Estimates for ideal, clean interfaces

* P-31m Ta2N(0001) on P213 CoSi(111): surrogate r2SCAN+rVV10 work of separation 5.34 J m⁻²
* orthorhombic Y3Ge4 (001)/TaN (10-11) (P-6m2) interface: surrogate r2SCAN+rVV10 work of separation 3.21 J m⁻²
* trigonal NiTe2 (0001)/cubic Laves phase YRh2 (111) interface: surrogate r2SCAN+rVV10 work of separation 2.4 J m⁻²
* Pm-3m NbRh3(100) on P63/mmc Hf(0001): surrogate r2SCAN+rVV10 work of separation 5.93 J m⁻²
* Pmn21 WTe2(001) on R-3m Bi(01-12): surrogate r2SCAN+rVV10 work of separation 0.28 J m⁻²
* P6/mmm ScB2(0001) on Pbca ZnAs(010): surrogate r2SCAN+rVV10 (remark: this method failed a lab check: work of separation) work of separation 2.5 J m⁻²
* monoclinic TaAs2 (20-1)/bct In (001) interface: surrogate r2SCAN+rVV10 work of separation 1.4 J m⁻²
* hexagonal Nb3Se4 (11-20)/orthorhombic GeS (100) interface: surrogate r2SCAN+rVV10 (remark: this method failed a lab check: work of separation) work of separation 0.37 J m⁻²
* Fm-3m ScS(100) on P42/nmc ZrO2(001): surrogate r2SCAN+rVV10 (remark: this method failed a lab check: work of separation) work of separation 1.83 J m⁻²
* hexagonal ScB2 (10-11)/hexagonal BeO (11-20) interface: surrogate r2SCAN+rVV10 (remark: this method failed a lab check: work of separation) work of separation 0.74 J m⁻²
* D0a Cu3Al (021)/orthorhombic CaZrO3 (010) interface: surrogate r2SCAN+rVV10 (remark: this method failed a lab check: work of separation) work of separation 1.32 J m⁻²
* fcc Cu (111)/orthorhombic Rb2P3 (111) interface: surrogate r2SCAN+rVV10 (remark: this method failed a lab check: work of separation) work of separation 0.89 J m⁻²
* Ir (111) in contact with C40-structured TaSi2 (11−21): surrogate r2SCAN+rVV10 (remark: this method has passed no lab check, and failed one on pairs that react) work of separation 5.03 J m⁻²
* orthorhombic TiSi (001)/body-centered cubic Nb (110) interface: surrogate r2SCAN+rVV10 work of separation 3.62 J m⁻²
* Al3Sc(111) on SiO2(0001) (quartz structure): surrogate r2SCAN+rVV10 (remark: this method failed a lab check: a work of adhesion's change between two substrates) work of separation 0.3 J m⁻²
* Bi (0001) in contact with SiO2 (001) (α-cristobalite type): surrogate r2SCAN+rVV10 (remark: this method failed a lab check: a work of adhesion's change between two substrates) work of separation 0.6 J m⁻²
* I4/m Ti4O5(101) on R-3m TlBiTe2(0001): surrogate r2SCAN+rVV10 (remark: this method failed a lab check: work of separation) work of separation 1.64 J m⁻²
* R-3m Y2C(10-14) on Fm-3m ThSe(100): surrogate r2SCAN+rVV10 work of separation 1.08 J m⁻²
* Ca (111) in contact with O-terminated delafossite-structured PdCoO2 (0001): surrogate r2SCAN+rVV10 (remark: this method has passed no lab check, and failed one on pairs that react) work of separation 5.27 J m⁻²
* tetragonal TaRu (101)/rhombohedral NaN3 (01-12) interface: surrogate r2SCAN+rVV10 (remark: this method failed a lab check: work of separation) work of separation 1.02 J m⁻²
* cubic SiGe (110)/cubic Rb2PtCl6 (110) interface: surrogate r2SCAN+rVV10 work of separation 0.75 J m⁻²
* bcc Cr (100)/cubic CoSi (100) interface: surrogate r2SCAN+rVV10 work of separation 3.3 J m⁻²
* C49 ZrSi2 (001)/cubic ThN (111) interface: surrogate r2SCAN+rVV10 work of separation 2.69 J m⁻²
* MgCu2-type YPt2 (100)/orthorhombic HfSi (110) interface: surrogate r2SCAN+rVV10 work of separation 3.24 J m⁻²
* spinel ZnRh2O4 (100)/orthorhombic Sr3As4 (110) interface: surrogate r2SCAN+rVV10 work of separation 2.68 J m⁻²
* cubic Laves phase LuIr2 (110)/tetragonal NiSi3P4 (102) interface: surrogate r2SCAN+rVV10 (remark: this method failed a lab check: work of separation) work of separation 3.67 J m⁻²
* cubic Rb3AuO (110)/mullite-type Bi2Al4O9 (010) interface: surrogate r2SCAN+rVV10 work of separation 1.21 J m⁻²
* cubic PbSe (100)/tetragonal Ba2OTe (001) interface: surrogate r2SCAN+rVV10 work of separation 0.46 J m⁻²
* Pm-3m LaPb3(100) on Cmcm CaAg(111): surrogate r2SCAN+rVV10 work of separation 1.28 J m⁻²
* hexagonal BN (0001)/trigonal SrMg2As2 (0001) interface: surrogate r2SCAN+rVV10 work of separation 0.37 J m⁻²
* cubic TaIr3 (111)/hexagonal Ta3AlC2 (0001) interface: surrogate r2SCAN+rVV10 work of separation 5.9 J m⁻²
* hexagonal TiB2 (10-12)/tetragonal TiAl (110) interface: surrogate r2SCAN+rVV10 work of separation 3.85 J m⁻²